an ML model of a learned potential gives glassy germanium-silicon-selenium (21 at.% Ge, 33 at.% Si and 46 at.% Se) a density of 3.69 g/cm³.

an ML model of a learned potential predicts that amorphous La58Sb40Ta2 oxide has a density of 5.52 g/cm³.

an ML model of a learned potential gives amorphous Ti44Si36Al14Y6 oxynitride with 17% N a density of 3.46 g/cm³.

an ML model of a learned potential predicts that glassy gallium-germanium-silicon-tellurium (5 at.% Ga, 20 at.% Ge, 20 at.% Si and 55 at.% Te) has a density of 4.70 g/cm³.

an ML model of a learned potential predicts that amorphous Si47Y25Al18Ti10 oxynitride with 27% N has a density of 3.51 g/cm³.

an ML model of a learned potential predicts that glassy Si$_{17.5}$Ta$_{10.1}$Mg$_{6.1}$O$_{66.3}$ has a density of 4.04 g/cm³.

an ML model of a learned potential predicts that amorphous Ge29Te48Se23 has a density of 4.90 g/cm³.

an ML model of a learned potential gives glassy Si$_{23}$Y$_{13}$Al$_{2.3}$O$_{47.5}$N$_{14.2}$ a density of 3.58 g/cm³.